Crystal; Space group; Case; Functional; Remark; Result
Cd2HgS2Se; Cmc2_1; V(Se) defect, in the growth limit that most favours this defect; ML-r²SCAN+rVV10 with HSE06 band edges; further charges may be stable; defect formation energy at mid-gap 1.3 eV
calcium metasilicate; P2_1/c; Gd(Ca) defect, in the growth limit that most favours this defect; ML-r²SCAN with HSE06 band edges; further charges may be stable; defect formation energy at mid-gap -1.1 eV
LiYTi2O6; Pmc2_1; Y(i) defect, in the growth limit that most favours this defect; ML-r²SCAN with HSE06 band edges; further charges may be stable; defect formation energy at mid-gap -0.3 eV
ordered ZnS0.25Se0.75; Pmm2; V(Se) defect, in the growth limit that most favours this defect; ML-r²SCAN+rVV10 with HSE06 band edges; further charges may be stable; defect formation energy at mid-gap 2.1 eV
In6TeO12; R-3; Gd(In) defect, in the growth limit that most favours this defect; ML-r²SCAN with HSE06 band edges; further charges may be stable; defect formation energy at mid-gap 0.1 eV
Mg2ZnN2; I4/mmm; Li on Zn's site, in the growth that favours it most; ML-r²SCAN with HSE06 band edges; further charges may be stable; defect formation energy at mid-gap 1.3 eV
Zn3Mo2O9; P2_1/m; Li(i) defect; an ML model of the study of a defect (r²SCAN, against HSE06's band edges, with one trapped carrier's self-interaction removed); further charges may be stable; defect formation energy at mid-gap under the most favorable growth conditions 0.2 eV
C30H40S2; P-1; Te(H) defect; an ML model of the study of a defect (r²SCAN+rVV10, against HSE06's band edges, with one trapped carrier's self-interaction removed); further charges may be stable; defect formation energy at mid-gap under the most favorable growth conditions 2.5 eV
K2ZrPb3O9; P63/m; K vacancy, in the growth that favours it most; ML-r²SCAN with HSE06 band edges; further charges may be stable; defect formation energy at mid-gap 1.8 eV
ordered W0.5Mo0.5SeS; P-6m2; H(i) defect, in the growth limit that most favours this defect; ML-r²SCAN+rVV10 with HSE06 band edges; further charges may be stable; defect formation energy at mid-gap 1.4 eV
CuInSe2; I-42d; interstitial Li, in the growth that favours it most; ML-r²SCAN with HSE06 band edges; further charges may be stable; defect formation energy at mid-gap 0.5 eV
Mg2ZnO3; Cmc2_1; Al(Zn) defect, in the growth limit that most favours this defect; ML-r²SCAN with HSE06 band edges; further charges may be stable; defect formation energy at mid-gap -0.8 eV